{"compound": "DyMnAl", "space_group": "P-62m", "method": "ML-r²SCAN", "plasma frequency ωp [eV]": 1.99}
{"compound": "Y5Lu2Ir6", "space_group": "I4/mmm", "system": "(001) surface", "method": "ML-r²SCAN", "work function Φ [eV]": 3.57}
{"compound": "As2GeO4", "space_group": "Pnma", "method": "ML-HSE06", "estimated Eg [eV]": 4.10}
{"compound": "junction between InₓGa₁₋ₓP (x = 0.5) and AlₓGa₁₋ₓAs (x = 0.0625), (001) orientation, at the in-plane lattice constant of GaAs", "method": "ML-HSE06 + spin-orbit coupling", "remark": "this method failed a lab check", "VBO (In₀.₅Ga₀.₅P relative to Al₀.₀₆₂₅Ga₀.₉₃₇₅As) [eV]": -0.43}
{"compound": "HfVNb₃Tc", "space_group": "P4mm", "method": "ML-PBEsol", "formation enthalpy [eV/atom]": -0.09}
{"compound": "Ba₃BAs₃O₁₀", "space_group": "P3₁21", "method": "ML-r²SCAN", "modulus of rigidity (G) [GPa]": 25.8}
{"compound": "HfSe₃(001)/CuAlS₂(110) junction, fit 2", "method": "ML-r²SCAN+rVV10", "remark": "this method failed a lab check", "ideal work of separation (W_sep) [J m-2]": 0.26}
{"compound": "NiAl(110) on VSi2(0001) (C40 structure)", "method": "ML-r²SCAN+rVV10", "remark": "this method failed a lab check", "separation work [J m-2]": 3.37}
{"compound": "DyTiNbO6", "space_group": "P21/c", "method": "ML-HSE06, on the structure from r²SCAN", "high-frequency dielectric constant (HSE06)": 4.66}
{"compound": "K₄CdCl₆", "space_group": "R-3c", "method": "ML-r²SCAN and r²SCAN+rVV10", "static relative permittivity": 5.95}
{"compound": "Hf10Ti5Si9BN2", "space_group": "P63/mcm", "method": "ML-r²SCAN", "bulk modulus [GPa]": 168}
{"compound": "Hg9Bi3As2P5N6", "space_group": "P2/m", "method": "ML-r²SCAN+rVV10", "formation enthalpy [eV/atom]": 0.02}
{"compound": "Sc2Mg2N", "space_group": "P-3m1", "method": "ML-r²SCAN", "average linear thermal expansion coefficient at 300 K [×10⁻⁶ K⁻¹]": 12.2}
{"compound": "P4/nmm LaSF(001) on I4/mmm Ba2HfS4(001)", "method": "ML-r²SCAN+rVV10 with HSE06 band edges", "VBO (LaSF relative to Ba₂HfS₄) [eV]": -0.73}
{"compound": "La₆Ti₃O₅Se₉", "space_group": "C2/m", "method": "ML-r²SCAN", "estimated Eg [eV]": 0.00}
{"compound": "a-B₀.₃₉La₀.₃₃Sn₀.₂₈Ox", "method": "ML-r²SCAN+rVV10", "remark": "a learned potential made the glass", "mass per unit volume [g/cm³]": 5.25}